Machine-learning estimates, not calculations

crystal	theory	remark	work of separation [J/m²]
orthorhombic strontium zirconate (101) with a cubic Cu3Au(100) overlayer	ML-r2SCAN+rVV10	this method failed a lab check: work of separation	1.5
hexagonal cadmium selenide (11-20) with an α-Th(110) overlayer	ML-r2SCAN+rVV10	this method failed a lab check: work of separation	1.9
hexagonal beryllium(10-11) with an orthorhombic copper germanium telluride (010) overlayer	ML-r2SCAN+rVV10	-	1.2
tetragonal titanium diantimonide (110) with a cubic SrHg(111) overlayer	ML-r2SCAN+rVV10	-	1.7
cubic cesium hydride (100) with a chalcopyrite-type CuPN2(101) overlayer	ML-r2SCAN+rVV10	-	1.6
rhombohedral aluminum fluoride (11-20) with a hexagonal beryllium(0001) overlayer	ML-r2SCAN+rVV10	this method failed a lab check: work of separation	0.3
R-3m Sr3P2O8(01-12) on Pnma YAlO3(001)	ML-r2SCAN+rVV10	-	1.8
tetragonal MnIr(110) with a hexagonal AuSn(10-10) overlayer	ML-r2SCAN+rVV10	-	2.7
tetragonal lanthanum oxytelluride (101) with a hexagonal strontium(10-10) overlayer	ML-r2SCAN+rVV10	this method failed a lab check: work of separation	1
cadmium(0001) in contact with Si-terminated pentamolybdenum trisilicide (110)	ML-r2SCAN+rVV10	this method has passed no lab check, and failed one on pairs that react	1.4
fluorite thorium dioxide (111) with a cubic Ca3BiN(100) overlayer	ML-r2SCAN+rVV10	-	1
hexagonal tungsten carbide (11-20) with a δ-Ni2Si(001) overlayer	ML-r2SCAN+rVV10	-	5
orthorhombic Ti6Ge5(011) with an orthorhombic titanium monosilicide (001) overlayer	ML-r2SCAN+rVV10	-	2.9
rhenium(0001) in contact with vanadium disilicide (11−21)	ML-r2SCAN+rVV10	this method has passed no lab check, and failed one on pairs that react	4.5
nickel(001) in contact with molybdenum dioxide (100)	ML-r2SCAN+rVV10	this method has passed no lab check, and failed one on pairs that react	2.3
wurtz-kesterite Ag2ZnSiS4(010) with a hexagonal manganese telluride (10-10) overlayer	ML-r2SCAN+rVV10	-	0.5
P-3m1 Ta2C(0001) on P42/m La2Pd2O5(110)	ML-r2SCAN+rVV10	this method failed a lab check: work of separation	3.3
I4/mmm TiH2(112) on P63/mmc Mg(0001)	ML-r2SCAN+rVV10	-	1.5
R-3m NaRhO2(10-14) on P42/mnm MgF2(110)	ML-r2SCAN+rVV10	-	0.9
hexagonal hafnium(10-10) with a tetragonal NbPd3(112) overlayer	ML-r2SCAN+rVV10	-	4.2
Fm-3m Co2FeAl(110) on P4/nmm SmSF(001)	ML-r2SCAN+rVV10	this method failed a lab check: work of separation	1.6
orthorhombic barium chloride (001) with a hexagonal thulium(0001) overlayer	ML-r2SCAN+rVV10	this method failed a lab check: work of separation	0.8
orthorhombic scandium(III) selenide (001) with an orthorhombic rubidium trisulfide (100) overlayer	ML-r2SCAN+rVV10	-	0.8
orthorhombic yttrium monosilicide (010) with a hexagonal magnesium(0001) overlayer	ML-r2SCAN+rVV10	-	1.3